- Ag₈Sc₇LaGe₈ in P-62m: ML-r2SCAN C13 63 GPa
- Zr₇SiN₈ in Fm-3m: ML-r2SCAN R at λ = 650 nm 79 %
- BaMnFe4O8 in R3m: ML-HSE06 estimated direct band gap 2.3 eV
- Ir₂HfTiY in I-4m2: ML-r2SCAN average interband ε₂ between 800 and 2500 nm 28